Ag<sub>5</sub>As<sub>4</sub>K<sub>5</sub>Zn (space group Pnc2); ML-r2SCAN+rVV10; cohesive energy 2.6 eV/atom
RbKSiSe3 (space group Fddd); ML-r2SCAN+rVV10; Young's modulus 20 GPa